Estimates, from a fitted model

For each compound: ML-estimated shear modulus μ [gigapascals]; ML-estimated formation enthalpy [eV/atom]; ML-estimated bulk modulus [GPa]; ML-estimated Debye temperature θ_D [K]
BaAl2Bi2O7, 29.5, -2.50, 64, 289
ScTiSi, 59, -0.76, 101, 471
C2P2S, 4.83, 0.51, 9.2, 178
AlCu2Zn, 47.2, -0.17, 118, 333
HfNa2O3, 59, -2.91, 87, 446
CoNTa2, 127, -0.70, 290, 357
Bi0.4Sb1.6Se3, 16.1, -0.25, 35.1, 176
NbTiF, 70, -1.59, 148, 434
Rh2Fe3Si3S12, 34.0, -0.65, 69, 355
MgPt2I10, 8.0, -0.39, 14.5, 119
TbBaAlCuO5, 73, -2.94, 125, 433
AlBCr, 138, -0.36, 188, 780
YbP2, 47.7, -1.07, 82, 320
Y0.35Gd1.05Sr1.2Ca0.4Mn2O7, 78, -2.94, 148, 477
orthorhombic Y3Sn3Rh2 (#63), 46.7, -0.90, 91, 282
YbPd5, 53, -0.45, 148, 259
LaNi4.9Cl0.1 (P6/mmm), 59, -0.29, 133, 359
NaTe(ON)4, 11.9, -0.38, 22.4, 250
Ba(VF6)2, 12.7, -3.07, 20.5, 250
Sr0.8Ca0.2, 6.0, -0.02, 13.1, 151
Mn2GaB2, 94, -0.35, 129, 564
CsCr2Br7, 7.8, -1.26, 14.0, 140
YMnAu4, 39.8, -0.49, 120, 200
CrGdPt, 39.2, -0.67, 106, 223